Surrogate-model predictions

[ML-estimated HSE06] InGaZnO4 (P2/m), Ca on In's site next to P on Zn's site, an ordered alloy (remark: shallow levels aren't counted): thermodynamic +2/0 level above the valence band = 2.61 eV
[ML-estimated HSE06] alpha-quartz SiO2 (P3221), C on O's site next to interstitial vanadium (V, which isn't a vacancy) (remark: shallow levels aren't counted): (2+/+) level relative to the valence band maximum = 1.54 eV